ML estimates for materials that may not exist (not simulated directly).

According to ML-r2SCAN+rVV10, CaThBr6 [Pmma, #51] (T = 300 K) has an isotopically pure lattice thermal conductivity of 0.93 W/(m·K). According to ML-r2SCAN+rVV10 with HSE06 band edges, monoclinic AlNbO4(001) on orthorhombic Sb2S3(100) has a band offset VBM(film) − VBM(substrate) of -2.49 eV. At the ML-r2SCAN+rVV10 with HSE06 band edges level, orthorhombic SrCaGe(001) on hexagonal perovskite Ba5Nb4O15(0001) shows a band offset VBM(film) − VBM(substrate) of 3.69 eV. According to ML-r2SCAN+rVV10, Cs4KTlNi2Cl12 [R-3m, #166] has a predicted bandgap of 1.88 eV. According to ML-r2SCAN with HSE06 band edges, Si on Al's site in Al2GeO4F2 [Pnma] (in the growth that favours it most) (remark: further charges may be stable) has a formation energy (EF = Eg/2) of 0.56 eV. According to ML-r²SCAN, the Gd7Ti5O20 (010) surface [P1, #1] (from the bulk band edges) has an ionization potential (IP) of 2.74 eV. According to ML-r2SCAN+rVV10, the CoAl(110)/PbO(001) (litharge structure) interface (remark: this method failed a lab check) has an interfacial work of separation of 0.74 J/m^2. According to ML-r2SCAN+rVV10, rhombohedral Ni3S2(10-11)/cubic YN(100) (remark: this method failed a lab check) has an interfacial work of separation of 1.30 J/m^2. According to ML-r²SCAN, VGa(SeO3)2 [I-42d, #122] has an electron effective mass of 9.4 m0. At the ML-r2SCAN+rVV10 level, cubic ErSb(100)/thortveitite-type In2Si2O7(010) (remark: this method failed a lab check) shows an interfacial work of separation of 1.64 J/m^2. According to ML-r2SCAN and HSE06, Zn2NiTi3O9 [P-3, #147] has a high-frequency dielectric constant of 4.93. At the ML-r²SCAN level, the KPtSe2 (111) surface [P4/mbm, #127] shows a surface energy γ of 0.29 J/m^2. At the ML-r²SCAN level, the (001) surface of Pr2SiO4(CN2) [P-1] (from the bulk band edges) (remark: 4f levels left out) shows an ionization potential (IP) of 5.49 eV. According to ML-r²SCAN, Li3MgNi [R3m] has a rigidity modulus of 14.2 GPa. At the ML-r2SCAN+rVV10 level, a neutral Ag-site vacancy in Ag2AlBSe4 [I-4, #82] (Ag-rich) shows a defect formation energy of 0.46 eV. According to ML-RPBE, the (131) surface of FeIr5 [Cmmm] has a H adsorption energy (RPBE) of -0.41 eV.